Estimates, from a fitted model

Columns: ML-estimated band gap energy [eV]; ML-estimated Debye temperature [kelvins]
Cu3Sb6Se10I: 0.98 181
CaTe6: 0.36 145
Cs2In3AgSe6: 1.79 151
MgBiF3: 2.86 304
Ge0.95Si0.05P: 1.06 313
Sr3Dy2Cu6Sn4S17: 1.58 267
Ba2AsBiSe5: 1.20 190
Y2SnSe5: 0.85 243
Zn3Te3IrS2: 0.89 224
Ba0.6Sr2.4Hf2O7: 5.49 454
Mg0.9Hg0.1Sc2Se4: 2.00 249
YAg15GeP2S16: 1.96 174
Ba3Si0.27Ge0.73O: 0.53 206
CaV1.95Rh0.05O4: 1.23 588
Ga4Te3: 1.06 215
Sr2.94Mg0.06AsN: 1.21 300
SrSe0.67S0.33: 3.86 278
R3 Li2CTeO6: 4.50 483
ZnSc2SSe3: 1.52 281
Cd3AsN (Pm-3m, no. 221): 0.18 235
Ba2HoInTe5: 1.34 170
Al3In2N5: 3.23 605
LiGdSe2: 2.68 236
K2Sm2Sb2S9: 1.99 222